Approximate values: calculated results with some random noise added.

Within the approximate DFT (r2SCAN) approximation, the energy change on moving the impurity from bulk silicon to the interface for substitutional Be on Ge or Si sites at the Ge/Si(111) interface (1.95×10¹⁴ per cm²) takes the value -1.15 eV.
Next is the Si-on-Si₀.₇₅Ge₀.₂₅(001) heterojunction with Ga incorporated on an interfacial Ge or Si lattice site (1.66×10¹⁴ per cm²) (remark: the alloy is an ordered stand-in), where approximate DFT (r2SCAN) puts the ΔE_seg (Si₀.₇₅Ge₀.₂₅ bulk → interface) at 0.02 eV.
Note on the Si₀.₅Ge₀.₅/Si(001) heterojunction with Ga on an interfacial Ge or Si site (1.69×10¹⁴ per cm²) (remark: the alloy is an ordered stand-in): ΔE_seg (Si₀.₅Ge₀.₅ bulk → interface) with approximate hybrid DFT (HSE06) is about 0.04 eV.
For the ΔE_seg (In₀.₅Ga₀.₅P bulk → interface) of tin substituted for gallium or indium at the interface between In₀.₅Ga₀.₅P and the GaAs(001) substrate (1.56×10¹⁴ per cm²), approximate hybrid DFT (HSE06) yields -0.09 eV.
Method: approximate hybrid DFT (HSE06); property: ΔE_seg (In₀.₅Al₀.₅As bulk → interface); structure: Si replacing Al, Ga or In at the interface of In₀.₅Al₀.₅As grown on (001) In₀.₅Ga₀.₅As (1.44×10¹⁴ per cm²); value: about -0.2 eV.
Entry for Tl in place of Ge at the interface of GaAs on Ge(110) (1.46×10¹⁴ per cm²): approximate DFT (r2SCAN) energy change on moving the impurity from bulk germanium to the interface = about -0.15 eV.
With the approximate DFT (r2SCAN) functional, the ΔE_seg (Si₀.₇₅Ge₀.₂₅ bulk → interface) for the Si₀.₇₅Ge₀.₂₅/Si(001) heterojunction with Sb on an interfacial Ge or Si site (0.84×10¹⁴ per cm²) (remark: the alloy is an ordered stand-in) works out to about 0.0 eV.
What does approximate hybrid DFT (HSE06) give for the ΔE_seg (InP bulk → interface) of iron substituted for gallium or indium at the interface between In₀.₅Ga₀.₅As and the InP(001) substrate (1.43×10¹⁴ per cm²)? 0.0 eV.
The entry for zinc substituted for aluminum or indium at the interface between In₀.₅Al₀.₅As and the InP(001) substrate (1.43×10¹⁴ per cm²) records the approximate DFT (r2SCAN) ΔE_seg (In₀.₅Al₀.₅As bulk → interface) as about -0.04 eV.
If approximate DFT (r2SCAN) is used for cadmium substituted for gallium or indium at the interface between In₀.₅Ga₀.₅As and the InP(001) substrate (1.43×10¹⁴ per cm²), the resulting ΔE_seg (In₀.₅Ga₀.₅As bulk → interface) is about 0.1 eV.
The approximate DFT (r2SCAN) prediction for the ΔE_seg (Al₀.₅Ga₀.₅As bulk → interface) of germanium substituted for aluminum or gallium at the interface between Al₀.₅Ga₀.₅As and the GaAs(001) substrate (0.78×10¹⁴ per cm²) is 0.1 eV.
Approximate hybrid DFT (HSE06) puts the ΔE_seg (Si₀.₇₅Ge₀.₂₅ bulk → interface) for the Si-on-Si₀.₇₅Ge₀.₂₅(001) heterojunction with Te incorporated on an interfacial Ge or Si lattice site (1.66×10¹⁴ per cm²) (remark: the alloy is an ordered stand-in) at about -0.1 eV.
This section concerns substitutional Si on the Ga site at the InAs/GaSb(001) interface (1.33×10¹⁴ per cm²), whose ΔE_seg (GaSb bulk → interface) in approximate DFT (r2SCAN) is -0.08 eV.
